At the ML-r²SCAN with hybrid band edges level, an a-Ti$_{0.8}$Hf$_{0.2}$O$_{1.71}$N$_{0.19}$/4H-SiC stack (remark: a learned potential made the glass; this method failed a lab check) shows a conduction band offset (insulator minus the semiconductor) of -0.51 eV.
At the ML-r²SCAN with hybrid band edges level, an a-Sc$_{0.9}$Sn$_{0.1}$O$_{1.55}$/AlGaAs$_{2}$ stack (remark: a learned potential made the glass; this method failed a lab check) shows a conduction band offset (insulator minus the semiconductor) of 0.97 eV.
At the ML-r²SCAN with hybrid band edges level, an a-Zr$_{0.9}$Ba$_{0.1}$O$_{1.9}$/4H-SiC stack (remark: a learned potential made the glass; this method failed a lab check) shows a conduction band offset (insulator minus the semiconductor) of 0.36 eV.
At the ML-r²SCAN with hybrid band edges level, an a-Y$_{0.7}$Tm$_{0.3}$O$_{1.5}$/1L MoS$_{2}$ stack (remark: a learned potential made the glass; this method failed a lab check; 4f levels left out) shows a conduction band offset (insulator minus the semiconductor) of 3.43 eV.
At the ML-r²SCAN with hybrid band edges level, an a-SrHfO$_{3}$/GaN stack (remark: a learned potential made the glass; this method failed a lab check) shows a conduction band offset (insulator minus the semiconductor) of 1.81 eV.
According to ML-r²SCAN with hybrid band edges, an a-Zr$_{0.7}$Sc$_{0.3}$O$_{1.59}$N$_{0.18}$/GaN stack (remark: a learned potential made the glass; this method failed a lab check) has a conduction band offset (insulator minus the semiconductor) of 1.17 eV.
At the ML-r²SCAN with hybrid band edges level, amorphous Ta2O5 on monolayer WSe2 (remark: a learned potential made the glass; this method failed a lab check) shows a conduction band offset (insulator minus the semiconductor) of 0.24 eV.
At the ML-r²SCAN with hybrid band edges level, an a-BO$_{0.91}$N$_{0.39}$/4H-SiC stack (remark: a learned potential made the glass; this method failed a lab check) shows a conduction band offset (insulator minus the semiconductor) of 3.44 eV.
At the ML-r²SCAN with hybrid band edges level, an a-Dy$_{0.8}$Si$_{0.2}$O$_{1.6}$/GaAs stack (remark: a learned potential made the glass; this method failed a lab check; 4f levels left out) shows a conduction band offset (insulator minus the semiconductor) of 2.18 eV.
At the ML-r²SCAN with hybrid band edges level, an a-Ge$_{0.7}$Ta$_{0.3}$O$_{2.15}$/GaN stack (remark: a learned potential made the glass; this method failed a lab check) shows a conduction band offset (insulator minus the semiconductor) of 1.40 eV.
According to ML-r²SCAN with hybrid band edges, an a-Al$_{0.8}$Sr$_{0.2}$O$_{1.4}$/GaN stack (remark: a learned potential made the glass; this method failed a lab check) has a conduction band offset (insulator minus the semiconductor) of 2.40 eV.
According to ML-r²SCAN with hybrid band edges, an a-Ta$_{2}$O$_{5}$/3C-SiC stack (remark: a learned potential made the glass; this method failed a lab check) has a conduction band offset (insulator minus the semiconductor) of 1.32 eV.
According to ML-r²SCAN with hybrid band edges, an a-Ti$_{0.6}$Al$_{0.4}$O$_{1.8}$/Ga$_{2}$AsSb stack (remark: a learned potential made the glass; this method failed a lab check) has a conduction band offset (insulator minus the semiconductor) of 1.38 eV.
At the ML-r²SCAN with hybrid band edges level, an a-Lu$_{0.8}$Hf$_{0.2}$O$_{1.6}$/Si stack (remark: a learned potential made the glass; this method failed a lab check) shows a conduction band offset (insulator minus the semiconductor) of 1.70 eV.
At the ML-r²SCAN with hybrid band edges level, an a-MgTiO$_{3}$/Ge stack (remark: a learned potential made the glass; this method failed a lab check) shows a conduction band offset (insulator minus the semiconductor) of 1.81 eV.
According to ML-r²SCAN with hybrid band edges, an a-Y$_{0.7}$La$_{0.3}$O$_{0.91}$N$_{0.39}$/GaN stack (remark: a learned potential made the glass; this method failed a lab check) has a conduction band offset (insulator minus the semiconductor) of 0.73 eV.
According to ML-r²SCAN with hybrid band edges, an a-Sc$_{0.6}$La$_{0.4}$O$_{1.5}$/GaSb stack (remark: a learned potential made the glass; this method failed a lab check) has a conduction band offset (insulator minus the semiconductor) of 2.32 eV.
At the ML-r²SCAN with hybrid band edges level, amorphous Ba0.7Nb0.3O1.45 on 4H-SiC (remark: a learned potential made the glass; this method failed a lab check) shows a conduction band offset (insulator minus the semiconductor) of -0.09 eV.
According to ML-r²SCAN with hybrid band edges, an a-Si$_{0.8}$Zr$_{0.2}$O$_{1.45}$N$_{0.36}$/GaN stack (remark: a learned potential made the glass; this method failed a lab check) has a conduction band offset (insulator minus the semiconductor) of 2.85 eV.
At the ML-r²SCAN with hybrid band edges level, an a-ZnVO$_{4}$/4H-SiC stack (remark: a learned potential made the glass; this method failed a lab check) shows a conduction band offset (insulator minus the semiconductor) of -0.02 eV.
According to ML-r²SCAN with hybrid band edges, an a-Zr$_{0.6}$Si$_{0.4}$O$_{2}$/SiGe$_{3}$ stack (remark: a learned potential made the glass; this method failed a lab check) has a conduction band offset (insulator minus the semiconductor) of 2.40 eV.
At the ML-r²SCAN with hybrid band edges level, an a-GeHfO$_{3}$/GaN stack (remark: a learned potential made the glass; this method failed a lab check) shows a conduction band offset (insulator minus the semiconductor) of 1.49 eV.
According to ML-r²SCAN with hybrid band edges, an a-La$_{0.6}$Ra$_{0.4}$O$_{1.3}$/InGaAs$_{2}$ stack (remark: a learned potential made the glass; this method failed a lab check) has a conduction band offset (insulator minus the semiconductor) of 2.24 eV.
At the ML-r²SCAN with hybrid band edges, after melting in r²SCAN level, an a-Y$_{0.9}$Al$_{0.1}$O$_{1.5}$/GaAs stack (remark: this method failed a lab check) shows a conduction band offset (insulator minus the semiconductor) of 1.86 eV.
At the ML-r²SCAN with hybrid band edges level, amorphous Ga0.9Sc0.1O0.91N0.39 on GaN (remark: a learned potential made the glass; this method failed a lab check) shows a conduction band offset (insulator minus the semiconductor) of 0.23 eV.
According to ML-r²SCAN with hybrid band edges, an a-Sc$_{0.9}$Mg$_{0.1}$O$_{1.45}$/1L MoSe$_{2}$ stack (remark: a learned potential made the glass; this method failed a lab check) has a conduction band offset (insulator minus the semiconductor) of 2.50 eV.
At the ML-r²SCAN with hybrid band edges level, an a-B$_{2}$Hf$_{2}$O$_{7}$/InP stack (remark: a learned potential made the glass; this method failed a lab check) shows a conduction band offset (insulator minus the semiconductor) of 3.38 eV.
At the ML-r²SCAN with hybrid band edges level, an a-Si$_{0.8}$Pr$_{0.2}$O$_{1.9}$/GaN stack (remark: a learned potential made the glass; this method failed a lab check; 4f levels left out) shows a conduction band offset (insulator minus the semiconductor) of 3.47 eV.
According to ML-r²SCAN with hybrid band edges, an a-Ge$_{0.7}$Zr$_{0.3}$O$_{2}$/GaN stack (remark: a learned potential made the glass; this method failed a lab check) has a conduction band offset (insulator minus the semiconductor) of 1.39 eV.
At the ML-r²SCAN with hybrid band edges level, an a-Sb$_{0.7}$Al$_{0.3}$O$_{2.2}$/GaN stack (remark: a learned potential made the glass; this method failed a lab check) shows a conduction band offset (insulator minus the semiconductor) of -0.11 eV.
According to ML-r²SCAN with hybrid band edges, an a-YTaO$_{4}$/1L MoS$_{2}$ stack (remark: a learned potential made the glass; this method failed a lab check) has a conduction band offset (insulator minus the semiconductor) of 2.20 eV.
According to ML-r²SCAN with hybrid band edges, an a-Ti$_{0.8}$Mg$_{0.2}$O$_{1.8}$/1L WSe$_{2}$ stack (remark: a learned potential made the glass; this method failed a lab check) has a conduction band offset (insulator minus the semiconductor) of 0.06 eV.